# Machine-learning estimates (not first-principles results)

tetragonal FeHfVO6 (1 0 0) surface [P4_2nm], from the bulk band edges | ML-r²SCAN+U | ionization energy: 7.76 eV
cubic TaN (100) on top of tetragonal GeO2 (100) | ML-r²SCAN+rVV10 with HSE06 band edges (remark: this method failed a lab check) | n-type barrier height: -0.08 eV
monoclinic Sr2Rh2Sn3 [C2/m] | ML-r²SCAN | estimated E_gap: 0.00 eV
a-Hf0.5La0.34Al0.16O1.75 | ML-r²SCAN (remark: a learned potential made the glass) | dielectric constant κ (static): 19.8
Al0.875In0.125As/GaP0.1875As0.8125 heterojunction on GaAs(110) | ML-HSE06 + spin-orbit coupling (remark: this method failed a lab check) | band offset VBM(first layer) − VBM(second layer): -0.35 eV
IrTa(PO4)3 [P1] | ML-r²SCAN (remark: without LO-TO splitting) | ω_max(Γ): 1234 1/cm
tetragonal Hg2BiI [I-42d] | ML-HSE | estimated E_gap: 0.15 eV
PtMn on amorphous Al2O3 | ML-r²SCAN (remark: a learned potential made the glass; this method failed a lab check) | effective gate work function φ_m,eff: 4.84 eV
Sc3ZrNi4 [R-3m] | ML-r²SCAN | plasma energy: 5.03 eV
triclinic CsGeSe3 (0 1 -1) surface [P-1] | an ML model of the study of adsorption in HSE06 (starting from r²SCAN's structures) | hydrogen adsorption energy calculated with the HSE06 hybrid functional: 0.80 eV
Cu (111) covered by Zr3O (0001) | ML-r²SCAN+rVV10 (remark: this method failed a lab check) | W_sep: 3.95 J/m2
a-Se-Ge (10 at.% Ge, balance Se) | ML-HSE (remark: a learned potential made the glass) | estimated gap without tail states: 2.30 eV
Fm-3m PtIn2(111) on P63/mmc MoS2(0001) | ML-r²SCAN+rVV10 with HSE06 band edges (remark: this method failed a lab check) | n-type barrier height: 0.42 eV
CaAg (010) on top of MgO (100) | ML-r²SCAN+rVV10 with HSE06 band edges (remark: this method failed a lab check) | n-type barrier height: 1.92 eV
cubic ScPdZnAl [F-43m] | ML-r²SCAN | electron-phonon resistivity at 300 K: 25.5 μΩ·cm
amorphous W21S54As25 | ML-r²SCAN with HSE06's shift (remark: a learned potential made the glass; this method failed a lab check) | estimated Tauc optical gap: 1.82 eV
Sc3GaO6 [Cmc21], (130) surface, from the bulk band edges | ML-HSE | ionization energy: 7.05 eV
tetragonal Ra2CaSi2O7 [P-42_1m], at 300 K | ML-r²SCAN | κ_L (isotopically pure): 2.07 W/m·K
cubic Hf4Co7Ge6 [Im-3m] | ML-r²SCAN (remark: without LO-TO splitting) | ω_max(Γ): 300 1/cm
MgTe (10-10) covered by Ti2InN (0001) | ML-r²SCAN+rVV10 (remark: this method failed a lab check) | W_sep: 1.75 J/m2
Y2TeSn [R3m] | ML-r²SCAN+rVV10 | formation energy: -1.20 eV/atom
amorphous Zn46Sn29In25 oxide | ML-r²SCAN+rVV10 (remark: a learned potential made the glass) | formation energy per atom: -1.69 eV/atom
monoclinic CInCl6 [C2] | ML-r²SCAN+U+rVV10 | electron band mass: 3.0 mₑ
rhombohedral BaNb(GeO3)2 [R-3] | ML-HSE | estimated E_gap: 2.08 eV